ML-DFT-HSE06 predicts that Pm on Ag's site in BaSrAg2Te2F2 (space group P4mm) (remark: further charges may be stable; 4f levels left out) has a transition level above valence band (+1/0) of 1.85 eV.
ML-r2SCAN+rVV10 gives MoSi2 (001) deposited on Sb2Te2Se (0001) (remark: this method failed a lab check) a work of separation of 0.62 J/m².
ML-DFT-r2SCAN predicts that crystalline CuTa on amorphous Al2O3 with 4.5 O/nm² between them (remark: a learned potential made the glass; this method failed a lab check) has an effective work function of 4.35 eV.
ML-DFT-r2SCAN gives a (1 3 -2) slab of TaTeN (space group C2/m, #12) (from the bulk band edges) an ionization potential of 5.05 eV.
ML-DFT-HSE06 predicts that amorphous Sc44Sr27Ta16As13 oxide (remark: a learned potential made the glass) has an estimated gap with tail states of 4.99 eV.
ML-DFT-r2SCAN predicts that Ca9Sc12Cr2Mo4 (space group I4/mmm, #139) has a bulk modulus of 34.3 GPa.
ML-r2SCAN+rVV10 gives Cr (110) bonded to LaScO3 (010) (remark: this method failed a lab check) a work of separation of 1.91 J/m².
ML-DFT-r2SCAN predicts that a dilute Al impurity in elemental ruthenium (space group P63/mmc, #194) has a heat of solution from its element of -0.64 eV.
ML-DFT-r2SCAN predicts that Hf2ZrB6 (space group P6/mmm, #191) has a shear modulus of 249 GPa.
ML-DFT-r2SCAN predicts that KV3Zn4O12 (space group P21/c) has a mean linear thermal expansion at 300 K of 8.1 ppm/K.
ML-DFT-r2SCAN predicts that an amorphous SiO2/HfO2 stack with an oxide layer whose cations are 75% sodium and 25% tellurium (remark: a learned potential made the glass; this method failed a lab check; the HfO2 is largely crystalline) has a threshold shift of -1.372 V.
ML-r2SCAN+rVV10 gives a (0 0 1) slab of CsV2F12 (space group C2, #5) (from the bulk band edges) an ionization potential of 9.56 eV.